Estimated by a model fitted to DFT

orthorhombic AuSn4(001)/orthorhombic Nb3B4(001) interface by ML-estimated r2SCAN+rVV10 -> work of separation 2.7 J m⁻²
hexagonal NbB2(10-11)/trigonal BaMg2As2(0001) interface by ML-estimated r2SCAN+rVV10 (remark: this method failed a lab check: work of separation) -> work of separation 1.3 J m⁻²
La(111)/CaO(001) stack by ML-estimated r2SCAN+rVV10 (remark: this method failed a lab check: a work of adhesion's change between two substrates) -> work of separation 0.8 J m⁻²
cubic RuAl(110)/rhombohedral BiI3(01-12) interface by ML-estimated r2SCAN+rVV10 (remark: this method failed a lab check: work of separation) -> work of separation 1.3 J m⁻²
cubic Ta(100)/tetragonal MnPt(110) interface by ML-estimated r2SCAN+rVV10 -> work of separation 4.2 J m⁻²
hexagonal Ti2GaN(0001)/hexagonal Be(0001) interface by ML-estimated r2SCAN+rVV10 -> work of separation 4.6 J m⁻²
orthorhombic SrY2O4(001)/orthorhombic SrGd2O4(001) interface by ML-estimated r2SCAN+rVV10 -> work of separation 2.2 J m⁻²
Pm-3n Nb3Te(111) on Im-3m Fe(110) by ML-estimated r2SCAN+rVV10 -> work of separation 3.7 J m⁻²
Pm-3m Ni3Si(111) on Pm-3m PrCd(111) by ML-estimated r2SCAN+rVV10 -> work of separation 2.7 J m⁻²
monoclinic TaAs2(20-1)/trigonal Sc2C(0001) interface by ML-estimated r2SCAN+rVV10 -> work of separation 3.4 J m⁻²
tetragonal IrO2(100)/cubic K2O(110) interface by ML-estimated r2SCAN+rVV10 (remark: this method failed a lab check: work of separation) -> work of separation 2.1 J m⁻²
cubic HoMg(110)/tetragonal Ir3Si(101) interface by ML-estimated r2SCAN+rVV10 -> work of separation 4.1 J m⁻²
orthorhombic IrGe(011)/cubic La(110) interface by ML-estimated r2SCAN+rVV10 -> work of separation 3.5 J m⁻²
C2/m TiO(001) on P-6m2 ZrTe(11-20) by ML-estimated r2SCAN+rVV10 -> work of separation 1.8 J m⁻²
Pm-3m FeNi3(110) on Fm-3m Li2Se(110) by ML-estimated r2SCAN+rVV10 (remark: this method failed a lab check: work of separation) -> work of separation 1.4 J m⁻²
cubic ZrC(100)/tetragonal Th2N2Te(101) interface by ML-estimated r2SCAN+rVV10 (remark: this method failed a lab check: work of separation) -> work of separation 1 J m⁻²
P-1 Te3SeO8(001) on P21/c Sr2B2O5(001) by ML-estimated r2SCAN+rVV10 -> work of separation 0.4 J m⁻²
hexagonal NbB2(10-11)/tetragonal Zr3Te(110) interface by ML-estimated r2SCAN+rVV10 -> work of separation 4 J m⁻²
Im-3m Na(100) on P42/mnm IrO2(100) by ML-estimated r2SCAN+rVV10 -> work of separation 2.7 J m⁻²
orthorhombic NiGe(011)/tetragonal Mo2N(001) interface by ML-estimated r2SCAN+rVV10 -> work of separation 2.5 J m⁻²
tetragonal TaMoN(001)/monoclinic TaS3(10-1) interface by ML-estimated r2SCAN+rVV10 -> work of separation 0.9 J m⁻²
trigonal Rb2PtC2(11-20)/monoclinic Te2O5(001) interface by ML-estimated r2SCAN+rVV10 -> work of separation 1.4 J m⁻²
cubic Na(100)/cubic CaO(100) interface by ML-estimated r2SCAN+rVV10 (remark: this method failed a lab check: work of separation) -> work of separation 0.3 J m⁻²
hexagonal MoC(11-20)/cubic Ni3Ge(111) interface by ML-estimated r2SCAN+rVV10 -> work of separation 4 J m⁻²
cubic PrPt2(100)/cubic VFeSb(100) interface by ML-estimated r2SCAN+rVV10 (remark: this method failed a lab check: work of separation) -> work of separation 3.3 J m⁻²
cubic SrMg(100)/cubic Ge(111) interface by ML-estimated r2SCAN+rVV10 (remark: this method failed a lab check: work of separation) -> work of separation 2.1 J m⁻²
rhombohedral Ti8C5(01-15)/orthorhombic PtSi(100) interface by ML-estimated r2SCAN+rVV10 -> work of separation 3.5 J m⁻²
rhombohedral NaLuS2(10-14)/cubic PbTiO3(100) interface by ML-estimated r2SCAN+rVV10 -> work of separation 1.6 J m⁻²
orthorhombic ZrSi(001)/monoclinic TaSb2(10-1) interface by ML-estimated r2SCAN+rVV10 -> work of separation 1.6 J m⁻²
rhombohedral Y2C(0001)/hexagonal LiO(10-10) interface by ML-estimated r2SCAN+rVV10 (remark: this method failed a lab check: work of separation) -> work of separation 5.6 J m⁻²
hexagonal Pm(0001)/orthorhombic FeAl6(001) interface by ML-estimated r2SCAN+rVV10 -> work of separation 2.8 J m⁻²
Fm-3m YSe(100) on Pm-3m ScPt(111) by ML-estimated r2SCAN+rVV10 -> work of separation 1.9 J m⁻²